Machine-learning estimates, not calculations

At the surrogate DFT-HSE06 level, Cd on Hf's site next to Se on O's site in monoclinic HfO2 (P21/c) (remark: shallow levels aren't counted) shows a (2+/4+) CTL below the CBM of 4.47 eV.
According to ML-estimated DFT-HSE06, Ni on Zr's site next to interstitial Cl in monoclinic ZrO2 (P21/c) (remark: shallow levels aren't counted) has a (3-/2-) CTL below the CBM of 1.13 eV.
At the estimated DFT-HSE06 level, the iron-lithium pair (Fe_Al–Li_Al) in AlN (aluminum nitride) (remark: shallow levels aren't counted) shows a (0/+) CTL below the CBM of 5.1 eV.